Q: What does ML-r2SCAN+rVV10 give for ordered CdTe0.75Se0.25 (space group No. 156)?
A: The formation energy is -0.6 eV/atom.

Task: estimate the ML-r2SCAN+rVV10 result for the tetragonal IrO2 (101)/monoclinic NiPS3 (001) interface (remark: this method failed a lab check).
Answer: work of separation 0.5 J/m²

Task: estimate the ML-r2SCAN meta-GGA result for RbCuTe2Se4·H2O (space group No. 62).
Answer: hole mass 1.6 m_e

Q: What does ML-r2SCAN meta-GGA give for Mg6InGaAg (space group P6422) (remark: without LO-TO splitting)?
A: The highest zone-center phonon frequency is 271 cm-1.

Q: What does ML-r2SCAN meta-GGA give for the Mg3Pt/a-HfO2 interface (remark: a learned potential made the glass)?
A: The unrelaxed work of separation is 2.0 J/m².

Q: What does ML-r2SCAN, quasi-harmonic to first order give for Mn2FeBe (space group P4/nmm)?
A: The mean linear thermal expansion at 300 K by r2SCAN is 13 10⁻⁶/K.

Task: estimate the ML-r2SCAN meta-GGA result for the (010) surface of GeLa2NbO8Pb (space group No. 13).
Answer: ionization energy 3.9 eV

Task: estimate the ML-HSE06 hybrid DFT result for BiFeInS2Se2 (space group No. 40).
Answer: electronic permittivity 8